None of the values below was calculated or measured; each is a machine-learned estimate of what the named method would yield. Some random noise has been added.

The interface segregation energy (lowest-energy interface site minus semiconductor bulk site) obtained with surrogate r2SCAN for the Be-on-Si substitution at the junction of amorphous HfO2 and Si(001) (remark: an idealized interface; a learned potential made the glass) is -0.78 eV.
The surrogate r2SCAN data give the interfacial segregation energy for an interface between PtGe and Si(111) containing interstitial Cr (remark: an idealized interface) as about -1.8 eV.
The surrogate r2SCAN functional places the solute segregation energy (energy with the dopant at its preferred interface site less that with it in the semiconductor) for the Li_i defect where YZn meets Si(110) (remark: an idealized interface) at about -0.2 eV.
The best-site segregation energy for As occupying one Si site at the boundary between Si(111) and a film of ZrGe (remark: an idealized interface), according to surrogate r2SCAN, is -0.83 eV.
